Properties predicted by machine learning for materials that may not exist (not first-principles results).

* LaSi2AgSe5 (P-1): ML-DFT (r2SCAN) electronic permittivity by r2SCAN 6.91
* Rb2KPaF8 (I-4m2): ML-DFT (r2SCAN) electronic permittivity by r2SCAN 2.13
* Al2SiSe (I-42d): ML-hybrid DFT (HSE06) electronic permittivity 8.6
* Ca2BiFeS5 (Pnma): ML-r2SCANh electronic permittivity 6.89
* K2CaThF8 (C2): ML-hybrid DFT (HSE06) electronic permittivity 2.13
* Ba3LaAlTiO8 (Pc): ML-hybrid DFT (HSE06) electronic permittivity 3.62
* Li9N2Br3 (R-3c): ML-DFT (r2SCAN) electronic permittivity 3.80
* Ra3HfSnB2O9 (C2/c): ML-hybrid DFT (HSE06) electronic permittivity 3.86
* Mg2RuC6 (R-3m): ML-hybrid DFT (HSE06) electronic permittivity 6.16
* Sr4GeO6 (R-3c): ML-hybrid DFT (HSE06) electronic permittivity 3.50
* CoS (F-43m): ML-r2SCAN and r2SCAN+rVV10 electronic permittivity 9.2
* CsRb2Ag3Te3O9 (P2_1): ML-DFT (r2SCAN) electronic permittivity by r2SCAN 3.53
* RbLiIn2Te4 (I4/mcm): ML-hybrid DFT (HSE06) electronic permittivity 6.59
* FeSb2O6 (Imma): ML-HSE06, on the structure from r2SCAN+U electronic permittivity 4.02
* RbIn3S5 (C2/m): ML-hybrid DFT (HSE06) electronic permittivity 5.45
* FeTa2S6 (P1): ML-PBEsol, on the structure from r2SCAN+rVV10 electronic permittivity 15.3
* YCuNiS4 (Pc): ML-hybrid DFT (HSE06) electronic permittivity 11.8
* Sr6InCr(BO3)6 (R-3): ML-r2SCAN+U and HSE06 electronic permittivity 3.08
* BaY2F8 (P4/mmm): ML-DFT (r2SCAN) electronic permittivity by r2SCAN 2.34
* chalcopyrite MgSiSb2: ML-hybrid DFT (HSE06) electronic permittivity 10.4
* PtO2(NO2)(NO3) (P-3): ML-hybrid DFT (HSE06) electronic permittivity 3.56
* Al3Cu3As2PO15 (C2/c): ML-r2SCAN+U and HSE06 electronic permittivity 3.25
* Mn3(AsO4)2 (P2_1/c): ML-r2SCAN+U and HSE06 electronic permittivity 3.24
* LaYPdSe3 (P2_1/m): ML-DFT (r2SCAN) electronic permittivity by r2SCAN 10.0
* ZnAlMoO4 (P-1): ML-hybrid DFT (HSE06) electronic permittivity 4.14
* TiGe2O6 (C2): ML-hybrid DFT (HSE06) electronic permittivity 2.79
* GaTiTaO6 (P42nm): ML-hybrid DFT (HSE06) electronic permittivity 4.95
* LaHfNbO6 (P-31c): ML-DFT (r2SCAN) electronic permittivity 4.36
* Li2CoF4 (P2/m): ML-r2SCAN+U and HSE06 electronic permittivity 2.13
* WSe2O6 (R3): ML-hybrid DFT (HSE06) electronic permittivity 4.30
* Ga2BiP (I-42d): ML-r2SCAN and r2SCAN+rVV10 electronic permittivity 16.0
* InAuCl4 (R32): ML-DFT (r2SCAN) electronic permittivity by r2SCAN 3.10